Surrogate-model predictions

HfZrO4 (Pc), 1NN complex of substitutional Ca on the Zr site with substitutional Ta on the Hf site, an ordered alloy | ML-estimated HSE06 | binding energy at E_F = mid-gap 0.46 eV
β-Si3N4, Ge substituting for Si immediately neighbouring the P_Si substitutional defect | ML-HSE06 | complex binding energy, Ge_Si(-2) + P_Si(-1) → Ge_Si–P_Si(-3) -0.2 eV
diamond, nearest-neighbor pair of Sn replacing a C atom and a Sb atom occupying a C site | estimated HSE06 | binding energy (attraction positive) for Sb_C(+1) + Sn_C(0) + h⁺ → Sb_C–Sn_C(+2) -3.04 eV
zinc-blende InP, interstitial Be and S substituting for P on neighbouring sites | ML-predicted HSE06 | binding energy with the Fermi level at mid-gap -0.9 eV
litharge-type SnO, Hf on Sn's site next to In on Sn's site | ML-estimated HSE06 | binding energy (positive if they attract) (between neutral defects) 0.04 eV
fluorite CaF2, Y occupying one Ca site in the first coordination shell of C occupying one Ca site | estimated HSE06 | binding energy (positive if they attract) (C_Ca(-4) + Y_Ca(+1) → C_Ca–Y_Ca(-3)) 2.11 eV
CuAu-I ordered InGaAs2 (P-4m2), single Cu interstitial adjacent to substitutional La on the In site, an ordered alloy | ML-HSE06 | binding energy (positive if they attract) (La_In(0) + Cu_i(+1) → La_In–Cu_i(+1)) 0.13 eV
α-Al2O3 (R-3c), C on O's site next to Nb on Al's site | estimated HSE06 | pair binding energy (C_O(-2) + Nb_Al(0) → C_O–Nb_Al(-2)) 0.96 eV
beta-Ga2O3, Nb_Ga substitution beside a magnesium atom occupying a gallium site | estimated HSE06 | energy released by the reaction Mg_Ga(-1) + Nb_Ga(+1) → Mg_Ga–Nb_Ga(0) 0.52 eV
hexagonal La2O3, substitutional Si on the O site directly beside Nb occupying one La site | ML-predicted HSE06 | energy lowering upon pairing, Nb_La(-2) + Si_O(-2) → Nb_La–Si_O(-4) 0.96 eV
rock-salt MgO, first-neighbour pair formed by In at a site normally held by Mg and one Br atom in place of a host O atom | surrogate HSE06 | binding energy evaluated at mid-gap -0.49 eV
2H-MoS2 (P63/mmc), nearest-neighbor pair of a Sn_Mo substitution and P in place of one S atom | surrogate HSE06 | complex binding energy with E_F at the conduction band's bottom -0.88 eV
α-quartz SiO2 (P3221), Ge_Si-N_i pair | ML-estimated HSE06 | binding energy (attraction positive) for Ge_Si(0) + N_i(+2) → Ge_Si–N_i(+2) 0.15 eV
wurtzite GaN, cadmium substituting for gallium paired with nickel in place of one gallium atom | ML-HSE06 | binding energy for all-neutral constituents 0.49 eV
4H-SiC (P63mc), one Cl atom in place of a host C atom as a nearest neighbour of Sn occupying one Si site | ML-HSE06 | charge-neutral pair binding energy 0.36 eV
rhombohedral LaAlO3, Hf on the Al sublattice and a single C interstitial side by side | ML-HSE06 | binding energy of the +2 complex 0.05 eV
orthorhombic Si2N2O, 1NN complex of a vacancy left by a missing O atom with Sn on the Si sublattice | estimated HSE06 | binding energy for E_F pinned at the conduction band's bottom 0.97 eV
zinc-blende GaAs, Mg on Ga's site next to Na on Ga's site | ML-estimated HSE06 | reaction energy gain for Mg_Ga(-1) + Na_Ga(-1) → Mg_Ga–Na_Ga(-2) -0.11 eV
rutile GeO2, Nb_Ge substitution next to a Nb_Ge substitution | estimated HSE06 | E_B (neutral) 0.09 eV
HfO2 (Pca21), Y occupying one Hf site and interstitial O on neighbouring sites | surrogate HSE06 | binding energy (positive if they attract) (Y_Hf(-1) + O_i(0) → Y_Hf–O_i(-1)) 0.3 eV
germanium, nearest-neighbor pair of Zn replacing a Ge atom and Bi substituting for Ge | ML-estimated HSE06 | pair binding energy (Bi_Ge(+1) + Zn_Ge(-2) → Bi_Ge–Zn_Ge(-1)) 0.8 eV
monoclinic ZrO2, complex of C in place of one Zr atom and substitutional In on the Zr sublattice | ML-HSE06 | binding energy associated with C_Zr(+2) + In_Zr(0) → C_Zr–In_Zr(+2) 1 eV
silicon, interstitial Li atom next to the F-on-Si substitution | surrogate HSE06 | binding energy (positive if they attract) (Fermi level at mid-gap) 0.82 eV
bixbyite Y2O3, Be_Y-Zn_Y pair | ML-HSE06 | charge-conserving binding energy for Be_Y(+1) + Zn_Y(+1) → Be_Y–Zn_Y(+2) 1.09 eV